| Formula | Symmetry | Case | Method | Remark | Result |
|---|---|---|---|---|---|
| In2O3/InGaAs2 gate stack | - | - | ML-r2SCAN with hybrid band edges | a learned potential made the glass; this method failed a lab check | conduction band discontinuity (In2O3 minus InGaAs2) -0.6 eV |
| InTeO4 | Cmmm | - | ML-r2SCAN+U | without LO-TO splitting | highest Γ-point phonon frequency 695 cm-1 |
| Yb on Ge(111) | - | - | ML-r2SCAN with HSE06 band edges | this method failed a lab check | Schottky barrier height for electrons 0.4 eV |
| Al2CaTe4 | R-3m | - | ML-DD-RSH-CAM with spin-orbit coupling | - | predicted Eg 1.4 eV |
| Al0.125Ga0.875As0.6875P0.3125/Mg0.9375Hg0.0625S heterostructure (substrate: In0.8125Al0.1875P(001)) | - | - | ML-HSE06 with spin–orbit coupling | this method failed a lab check | Ec(Hg0.0625Mg0.9375S) - Ec(Al0.125Ga0.875As0.6875P0.3125) 0.2 eV |
| CsKFeAuI10 | P-1 | - | ML-r2SCAN+rVV10 | - | electron band mass 1.5 mₑ |
| orthorhombic Bi2SiO5 (110) with a cubic CaSe (100) overlayer | - | - | ML-r2SCAN+rVV10 with HSE06 band edges | - | Ev(CaSe) - Ev(Bi2SiO5) 1.9 eV |
| Ti2Pd3 on an AlN (000-1) substrate | - | - | ML-DFT (r2SCAN) | - | interface energy E_int 2.0 J m-2 |
| CuBeBa2B3O9 | P63/m | Va_{Cu} | ML-hybrid DFT (HSE06) | further charges may be stable | donor level (1+/0) above Ev 0.8 eV |
| film of Sb3In on SiO2 | - | - | ML-DFT (r2SCAN) | a learned potential made the glass | unrelaxed work of separation 0.1 J m-2 |
| (010) AlTi4Si surface | P21/m | - | ML-DFT (r2SCAN) | - | γ_surf 2.1 J m-2 |
| a-Si0.5Y0.5O1.006N0.496 | - | - | ML-r2SCAN+rVV10 | a learned potential made the glass | per-atom formation energy -2.8 eV/atom |